1. Na2HgO2 [#139], Si on the Hg site: ML-r2SCAN with HSE06 band edges (remark: further charges may be stable) (0/-1) charge transition level above the VBM 2.90 eV
2. Ba2SnO4 (001) grown on RbDyO2 (0001): ML-r2SCAN+rVV10 (remark: this method failed a lab check) ideal work of separation (W_sep) 0.21 J m-2
3. cubic antiperovskite Ca3PN, interstitial N: ML-DD-RSH-CAM (remark: further charges may be stable) (+1/0) charge transition level above the VBM 0.71 eV
4. Ca2TaN3 [#15], interstitial N: ML-HSE06 hybrid DFT (remark: further charges may be stable) (0/-1) charge transition level above the VBM 1.79 eV
5. CrSbO4 (chromium antimonate) [#65], antisite Cr on the Sb sublattice: ML-DD-RSH-CAM (remark: further charges may be stable) (+1/0) charge transition level above the VBM 0.44 eV
6. K2SeO3 [#147], F on the Se site: ML-DD-RSH-CAM (remark: further charges may be stable) (+1/0) charge transition level above the VBM 3.48 eV
7. CuAg6F8 [#194], (10-11) surface: ML-r2SCAN meta-GGA γ_surf 0.45 J m-2
8. W4B [#44]: ML-r2SCAN meta-GGA shear modulus G 157 GPa